Compound, Space group, Case, Functional, Ionisation energy [eV]
rubidium aluminum fluoride (RbAlF₄), "Pmmn, #59", (011) face, ML-r2SCAN+rVV10, 7.97